Machine-learning estimates, not calculations

{"compound": "baddeleyite-type HfO2", "system": "O-Mg pair (O_Hf–Mg_Hf)", "method": "ML-HSE06", "Eb for Fermi energy at mid-gap (> 0 is attractive) [eV]": 0.64}
{"compound": "4H-CSi", "system": "Mg-B pair (Mg_Si–B_C)", "method": "ML-HSE06", "Eb for B_C^- + Mg_Si^2- → (B_C–Mg_Si)^3- (> 0 is attractive) [eV]": -1.76}